β-(Al0.75In0.25)2O3/β-AlIn0.5Ga0.5O3 heterostructure, coherently strained to (010)-oriented β-Al0.75Ga1.25O3 by an ML model of a dielectric-dependent hybrid + SOC (remark: this method failed a lab check) → VBO (β-Al1.5In0.5O3 − β-AlIn0.5Ga0.5O3) -0.2 eV
BaHf0.75Ti0.25O3/SrHfO3 heterostructure, coherently strained to (001)-oriented LaScO3 by an ML model of a dielectric-dependent hybrid + SOC (remark: this method failed a lab check) → VBO (BaHf0.75Ti0.25O3 − SrHfO3) 0.3 eV
La0.5Bi0.5Ga0.75Sc0.25O3/SrZr0.75Ge0.25O3 heterostructure, coherently strained to (001)-oriented SrSnO3 by an ML model of a dielectric-dependent hybrid + SOC (remark: this method failed a lab check) → VBO (La0.5Bi0.5Ga0.75Sc0.25O3 − SrZr0.75Ge0.25O3) 1.0 eV
SrZr0.25Ti0.75O3/La0.5Bi0.5Ga0.25Sc0.75O3 on SrTiO3(001) by an ML model of a dielectric-dependent hybrid + SOC (remark: this method failed a lab check) → VBO (SrZr0.25Ti0.75O3 − La0.5Bi0.5Ga0.25Sc0.75O3) -0.9 eV
K0.5Na0.5NbO3/AgNbO3 on YInO3(001) by an ML model of a dielectric-dependent hybrid + SOC (remark: this method failed a lab check) → VBO (K0.5Na0.5NbO3 − AgNbO3) -0.6 eV
β-Al0.25In0.25Ga1.5O3/β-(Al0.25Ga0.75)2O3 heterostructure, coherently strained to (010)-oriented β-Al0.5In0.25Ga1.25O3 by an ML model of a dielectric-dependent hybrid + SOC (remark: this method failed a lab check) → VBO (β-Al0.25In0.25Ga1.5O3 − β-Al0.5Ga1.5O3) -0.1 eV
β-Al0.75Lu0.25GaO3/β-Ga2O3 heterostructure, coherently strained to (001)-oriented β-Ga2O3 by an ML model of a dielectric-dependent hybrid + SOC (remark: this method failed a lab check) → VBO (β-Al0.75Lu0.25GaO3 − β-Ga2O3) 0.0 eV
BaTiO3/BiAl0.5Y0.5O3 heterostructure, coherently strained to (001)-oriented KTa0.5Nb0.5O3 by an ML model of a dielectric-dependent hybrid + SOC (remark: this method failed a lab check) → VBO (BaTiO3 − BiAl0.5Y0.5O3) -0.4 eV
Sr0.5Pb0.5SnO3/SrHfO3 heterostructure, coherently strained to (001)-oriented La0.5Y0.5Ga0.75In0.25O3 by an ML model of a dielectric-dependent hybrid + SOC (remark: this method failed a lab check) → VBO (Sr0.5Pb0.5SnO3 − SrHfO3) 1.0 eV
β-(In0.25Ga0.75)2O3/β-(Al0.375Ga0.625)2O3 heterostructure, coherently strained to (010)-oriented β-Ga2O3 by an ML model of a dielectric-dependent hybrid + SOC (remark: this method failed a lab check) → VBO (β-In0.5Ga1.5O3 − β-Al0.75Ga1.25O3) 0.0 eV
La0.5Bi0.5InO3/NaSbO3 heterostructure, coherently strained to (001)-oriented SrTiO3 by an ML model of a dielectric-dependent hybrid + SOC (remark: this method failed a lab check) → VBO (La0.5Bi0.5InO3 − NaSbO3) 1.6 eV
BiScO3/AgTa0.5Nb0.5O3 heterostructure, coherently strained to (001)-oriented NdScO3 by an ML model of a dielectric-dependent hybrid + SOC (remark: this method failed a lab check) → VBO (BiScO3 − AgTa0.5Nb0.5O3) 0.0 eV
BaSnO3/YLuO3 heterostructure, coherently strained to (001)-oriented LaLu0.75Y0.25O3 by an ML model of a dielectric-dependent hybrid + SOC (remark: this method failed a lab check) → VBO (BaSnO3 − YLuO3) -0.8 eV
β-(In0.25Ga0.75)2O3/β-(Al0.25Ga0.75)2O3 heterostructure, coherently strained to (010)-oriented β-Al0.75In0.5Ga0.75O3 by an ML model of a dielectric-dependent hybrid + SOC (remark: this method failed a lab check) → VBO (β-In0.5Ga1.5O3 − β-Al0.5Ga1.5O3) -0.1 eV
LaAl0.75Sc0.25O3/SrSnO3 heterostructure, coherently strained to (001)-oriented PbHfO3 by an ML model of a dielectric-dependent hybrid + SOC (remark: this method failed a lab check) → VBO (LaAl0.75Sc0.25O3 − SrSnO3) 0.7 eV
Ba0.5Ca0.5SnO3/Ba0.5Pb0.5Sn0.25Ti0.75O3 on SrZrO3(001) by an ML model of a dielectric-dependent hybrid + SOC (remark: this method failed a lab check) → VBO (Ba0.5Ca0.5SnO3 − Ba0.5Pb0.5Sn0.25Ti0.75O3) -1.1 eV